Machine-learning estimates, not calculations

bixbyite scandia, interstitial Nb diffusion, q = +2 / ML-DFT-HSE06 / migration barrier 2.37 eV
zinc-blende gallium phosphide, diffusion of P-site As via P vacancies, q = -1 / estimated DFT-HSE06 / migration barrier 2.8 eV
diamond-cubic carbon, interstitial Sb diffusion, q = -1 / estimated DFT-r2SCAN / migration barrier 5.9 eV
Al2O3 in R-3c, W migration by the vacancy mechanism, corundum, on Al's site, paired with a vacancy of Al, charge -2 / ML-estimated DFT-r2SCAN / migration barrier 3.05 eV
WC-type tantalum nitride, diffusion of N-site La via N vacancies / estimated DFT-r2SCAN / migration barrier 4.9 eV
ZnO in P63mc, N migration by the vacancy mechanism, wurtzite, on O's site, paired with a vacancy of O, charge -1 / ML-predicted DFT-HSE06 / migration barrier 2.79 eV
Au in Fm-3m, N migration by the vacancy mechanism, fcc, on Au's site, paired with a vacancy of Au / ML-DFT-r2SCAN / migration barrier 0.45 eV
BeO in P63mc, Cu migration by the interstitial mechanism, wurtzite, charge +2 / estimated DFT-r2SCAN / migration barrier 0.94 eV
rhombohedral LAO, interstitial vanadium diffusion, q = +5 / estimated DFT-HSE06 / migration barrier 2.63 eV
hexagonal boron nitride, interstitial Ba diffusion, q = +2 / estimated DFT-HSE06 / migration barrier 0.6 eV
zircon-type ZrSiO4, interstitial Se diffusion, q = +2 / surrogate DFT-r2SCAN / migration barrier 0.96 eV
Si2N2O in Cmc21, Mn migration by the interstitial mechanism, orthorhombic, charge +2 / surrogate DFT-HSE06 / migration barrier 0.43 eV
cuprite copper(I) oxide, interstitial As diffusion, q = -1 / estimated DFT-HSE06 / migration barrier 0.68 eV
ZrO2 in P21/c, B migration by the vacancy mechanism, monoclinic, on Zr's site, paired with a vacancy of Zr, charge -5 / ML-DFT-HSE06 / migration barrier 2.29 eV
bulk 2H-molybdenum disulphide, interstitial O diffusion, q = 0 / ML-estimated DFT-r2SCAN / migration barrier 1.36 eV
zircon-type hafnium silicate, interstitial Mn diffusion, q = +1 / ML-estimated DFT-r2SCAN / migration barrier 0.68 eV
4H-silicon carbide, interstitial In diffusion, q = +3 / ML-predicted DFT-HSE06 / migration barrier 2.28 eV
zinc-blende gallium antimonide, interstitial Hf diffusion, q = +1 / ML-estimated DFT-r2SCAN / migration barrier 1.74 eV
zinc-blende ZnSe, interstitial P diffusion, q = 0 / ML-estimated DFT-r2SCAN / migration barrier 0.74 eV
α-quartz silica, diffusion of O-site P via O vacancies, q = -1 / surrogate DFT-HSE06 / migration barrier 5.03 eV
diamond-cubic germanium, diffusion of Ge-site Ta via Ge vacancies, q = -2 / surrogate DFT-r2SCAN / migration barrier 1.54 eV
bcc molybdenum, diffusion of Mo-site Te via Mo vacancies / ML-estimated DFT-r2SCAN / migration barrier 1.74 eV
AlN in P63mc, Se migration by the vacancy mechanism, wurtzite, on N's site, paired with a vacancy of N, charge +2 / ML-estimated DFT-HSE06 / migration barrier 4.86 eV
fcc silver, diffusion of Ag-site vanadium via Ag vacancies / estimated DFT-r2SCAN / migration barrier 0.63 eV
rutile titanium dioxide, interstitial Co diffusion, q = +2 / ML-DFT-HSE06 / migration barrier 0.9 eV
wurtzite gallium nitride, diffusion of Ga-site Fe via Ga vacancies, q = -4 / ML-DFT-r2SCAN / migration barrier 2.04 eV
garnet YAG, interstitial Sb diffusion, q = +3 / estimated DFT-HSE06 / migration barrier 1.32 eV
diamond-cubic silicon, diffusion of Si-site Cd via Si vacancies, q = 0 / ML-DFT-HSE06 / migration barrier 2.06 eV
fluorite-type cobalt disilicide, diffusion of Si-site Ni via Si vacancies / surrogate DFT-r2SCAN / migration barrier 1.72 eV
rock-salt magnesium oxide, interstitial Nb diffusion, q = +3 / surrogate DFT-r2SCAN / migration barrier 2.02 eV
rhombohedral yttrium oxyfluoride, diffusion of Y-site B via Y vacancies, q = -3 / ML-DFT-r2SCAN / migration barrier 2.33 eV
hexagonal lanthana, interstitial Br diffusion, q = -1 / estimated DFT-HSE06 / migration barrier 0.92 eV